Calculated results with some random noise added

Task: estimate the approximate HSE06 result for the Lu_Hf-Ta_Hf complex in monoclinic HfO2.
Answer: neutral-state association energy 4.09 eV

Task: estimate the approximate HSE06 result for the Hf_Al-O_i pair in α-Al2O3.
Answer: binding energy of the neutral pair 3.49 eV